# Learned estimates of DFT results

crystal & functional & interface energy [J/m²] \\
\hline
film of Ni$_3$Si on Ga$_2$AsP(001) & ML-DFT-r2SCAN & 1.2 \\